Estimates from a network trained on simulations for known or invented materials.

With ML-r2SCAN, we obtain for intermetallic La₆Ag₅ [Immm] a rms Fermi velocity of 3.09 ×10⁵ m/s.

With ML-r2SCAN, we obtain for intermetallic Sr₂YZr₃Ni₁₈ [P-6m2] a rms Fermi velocity of 2.10 ×10⁵ m/s.

With ML-r2SCAN, we obtain for intermetallic SrNb₄Mo₅ [P4/mmm] a rms Fermi velocity of 4.23 ×10⁵ m/s.

With ML-r2SCAN, we obtain for intermetallic Sc₂Ag₃Zn₂ [Cmcm] a rms Fermi velocity of 3.95 ×10⁵ m/s.

With ML-r2SCAN, we obtain for intermetallic Ti₄Zn₂Pd₅ [P2/m] a rms Fermi velocity of 2.42 ×10⁵ m/s.

With ML-r2SCAN, we obtain for intermetallic Sr₃AuZn₂ [P4/mmm] a rms Fermi velocity of 5.85 ×10⁵ m/s.

With ML-r2SCAN, we obtain for ordered BaRhIn₀.₅Al₁.₅ [Cm] a rms Fermi velocity of 4.86 ×10⁵ m/s.

Calculations on ytterbium rhodium germanide (Yb₄Rh₇Ge₆) [Im-3m] with ML-r2SCAN yield a rms Fermi velocity of 1.56 ×10⁵ m/s.

With ML-r2SCAN, we obtain for intermetallic Ca₉Al₄In₂ [Fm-3m] a rms Fermi velocity of 2.36 ×10⁵ m/s.

Calculations on intermetallic ScCu₂Au₈ [P-6m2] with ML-r2SCAN yield a rms Fermi velocity of 6.81 ×10⁵ m/s.

Calculations on intermetallic ScHf₃V₈ [P3m1] with ML-r2SCAN yield a rms Fermi velocity of 1.52 ×10⁵ m/s.

Calculations on In5Sn2Pd2O2F5 [Pmma] with ML-r2SCAN yield a rms Fermi velocity of 5.86 ×10⁵ m/s.